A machine-learned model estimated all of the following values to approximate the stated functional; they are not calculations or measurements. Some random noise has been added.

The ML-predicted HSE06 number for the complex binding energy (energy released on pairing) for neutral pair from neutral constituents of the (Pd_Si–Ga_Ge) defect complex in zinc-blende SiGe (compositionally ordered alloy) is 0.4 eV.
If ML-predicted HSE06 is used for Br on Si's site next to Sr on Ge's site in zinc-blende SiGe (F-43m, an ordered alloy), the resulting binding energy (positive if they attract) (between neutral defects) is 3.3 eV.
Result for Hf on Ge's site next to interstitial Pt in zinc-blende SiGe (F-43m, an ordered alloy), ML-predicted HSE06 level, binding energy of the complex for neutral defects (positive means attraction): 2.7 eV.
For reference, the ML-predicted HSE06 sequential binding energy (energy with which the preformed neutral cluster holds one further neutral interstitial) for an interstitial O atom attached to a complex of one vacancy and two Sb on adjoining lattice sites in diamond cubic Si (Fd-3m) is about 2.4 eV.
[ML-predicted HSE06] The incremental binding energy (separate cluster and interstitial minus the combined complex, all neutral) for the Zr interstitial held at the vacancy-centred As4V cluster in Ge is 1.7 eV.
Density functional theory with ML-predicted HSE06 puts the interstitial detachment energy (cost of moving the added interstitial far from the cluster, all species neutral) for the F interstitial bound to a complex of one vacancy and two N on adjoining lattice sites in Si-I at 3.0 eV.
We report the ML-predicted HSE06 binding energy (positive if they attract) (between neutral defects) for Re on Si's site next to interstitial Co in diamond cubic Si (Fd-3m) as 1.8 eV.
According to ML-predicted HSE06, the binding energy (positive if they attract) (between neutral defects) for a vacancy of Si next to Pd on Si's site in zinc-blende SiGe (F-43m, an ordered alloy) equals 2.2 eV.
Turning to the Ru_i defect attached to the Al2V cluster in diamond cubic silicon (Fd-3m, cubic), the ML-predicted HSE06 sequential binding energy (energy with which the preformed neutral cluster holds one further neutral interstitial) amounts to 2.88 eV.
The predicted binding energy E<sub>b</sub> (isolated defects minus complex) for neutral defects for the B<sub>i</sub>–S<sub>Si</sub> center in diamond cubic Si, using ML-predicted HSE06, is 2.8 eV.
Using ML-predicted HSE06, we find that the E_bind for neutral pair from neutral constituents (positive if bound) for Na on the Ge site neighboring the Zr interstitial (Na_Ge–Zr_i) in zinc-blende Si0.5Ge0.5 (ordered alloy) is about 3.3 eV.
The ML-predicted HSE06 prediction for the binding energy E_b (energy released on pairing) for neutral pair from neutral constituents of the Ta_i-Fe_Si associate in zinc-blende Si0.5Ge0.5 (an ordered alloy) is 2.44 eV.
For reference, the ML-predicted HSE06 interstitial trapping energy (energy before capture minus energy after, neutral charge states throughout) for one Li atom in an interstitial position held at a vacancy decorated with two Be on adjacent substitutional sites in diamond-cubic Ge (#227) is 1.9 eV.
If you need the binding energy Eb (neutral pair from neutral constituents, energy cost of separating the pair) for a pair made of sodium at a substitutional site and carbon at a substitutional site in Si-I, ML-predicted HSE06 gives about 1.9 eV.
The ML-predicted HSE06 functional places the binding energy (energy cost of separating the pair) for neutral defects for a substitutional barium atom next to a substitutional strontium atom in diamond-cubic germanium at 1.93 eV.
The table lists the ML-predicted HSE06 total complex binding energy (summed formation energies of the neutral constituents minus that of the neutral cluster) for the vacancy-dopant cluster Se2Mg2V in diamond cubic silicon (Fd3̄m) as 8.0 eV.
For the (In_{Ge}–Na_{i}) defect complex in α-germanium, the complex binding energy (neutral defects, isolated defects minus complex) expected from ML-predicted HSE06 is about 1.3 eV.
